# Estimates from a network trained on simulations for possibly hypothetical materials

ML-HSE06 run on Ta2O3F3 (Pm-3m) finished: estimated E_gap = 0.00 eV
ML-HSE06 run on C14H12CoN4 (C2/c) finished: estimated E_gap = 3.64 eV
ML-HSE06 run on NaCr(PS4)F (Cmm2) finished: estimated E_gap = 2.70 eV
ML-HSE06 run on LiMgPaF8 (lithium magnesium protactinium fluoride) (I-4) finished: estimated E_gap = 6.58 eV
ML-HSE06 run on CaAl4Hf2O10(OH)2 (Cc) finished: estimated E_gap = 6.56 eV
ML-HSE06 run on Zn4TiO5 (zinc titanium oxide) (P21/c) finished: estimated E_gap = 0.09 eV
ML-HSE06 run on Ag4TiTe4 (silver titanium telluride) (I-42m) finished: estimated E_gap = 1.60 eV
ML-HSE06 run on ordered K0.5Rb1.5GaSnCl5 (P41212) finished: estimated E_gap = 3.29 eV
ML-DD-r2SCANH with spin-orbit coupling run on MgZn2HgSeO3 (P21/c) finished: estimated E_gap = 2.14 eV
ML-PBE0 run on BaHg(TeO3)2 (Pnma) finished: estimated E_gap = 4.69 eV
ML-HSE06 run on BaZn2O3 (barium zinc oxide) (Immm) finished: estimated E_gap = 3.20 eV
ML-HSE06 run on ordered In0.25Ga0.75Te (P21/m) finished: estimated E_gap = 1.30 eV
ML-HSE06 run on LiCu3Ge2O6 (R-3c) finished: estimated E_gap = 2.48 eV
ML-HSE06 run on Rb2ThCl4F2 (C2/m) finished: estimated E_gap = 6.38 eV
ML-HSE06 run on ordered Cs2ReBr0.75Cl2.25O3 (P-3m1) finished: estimated E_gap = 2.97 eV
ML-HSE06 run on CsLaO2 (cesium lanthanum oxide) (P2/m) finished: estimated E_gap = 3.90 eV
ML-DD-RSH-CAM with spin-orbit coupling run on HgBeSe2 (mercury beryllium selenide) (Pna21) finished: estimated E_gap = 2.12 eV
ML-HSE06 run on W3TeSe5 (P-62m) finished: estimated E_gap = 1.25 eV
ML-HSE06 run on Ba6ZnIn2Te4Pt3 (P42/mnm) finished: estimated E_gap = 0.00 eV
ML-HSE06 run on LaIrBe (Fd-3m) finished: estimated E_gap = 0.00 eV
ML-HSE06 run on Rb6Ba2CaCl12 (rubidium barium calcium chloride) (R-3) finished: estimated E_gap = 6.32 eV
ML-HSE06 run on intermetallic ReGa6Ir (Pmm2) finished: estimated E_gap = 0.00 eV
ML-HSE06 run on RbCuF4 (Cmc21) finished: estimated E_gap = 3.71 eV
ML-HSE06 run on Ca3WN4 (Cm) finished: estimated E_gap = 3.61 eV
ML-HSE06 run on KFeB3SbTeO12 (Cc) finished: estimated E_gap = 3.89 eV
ML-HSE06 run on CsCaSbS4 (P21/m) finished: estimated E_gap = 2.97 eV
ML-HSE06 run on CdAl3Sb5 (cadmium aluminum antimonide) (P21) finished: estimated E_gap = 1.30 eV
ML-HSE06 run on Ni2PtHfH8 (nickel platinum hafnium hydride) (Cmm2) finished: estimated E_gap = 0.00 eV
ML-HSE06 run on KCu6Ag2Au3O12 (P3) finished: estimated E_gap = 1.93 eV
ML-HSE06 run on NaGd3Mn2O9 (P-3m1) finished: estimated E_gap = 3.29 eV
ML-HSE06 run on FrLiZrBr6 (P-31c) finished: estimated E_gap = 4.11 eV
ML-HSE06 run on Ca2Nb6Ni4As8P3 (P-3m1) finished: estimated E_gap = 0.00 eV